These calculated values have been blurred a little, so none is exact

1. baddeleyite-type hafnium oxide, Sn on the Hf site next to W on the Hf site (Sn(Hf)–W(Hf)): approximate HSE06 binding energy (energy cost of separating the pair) for Fermi level at the host's own trapped hole's level 0.37 eV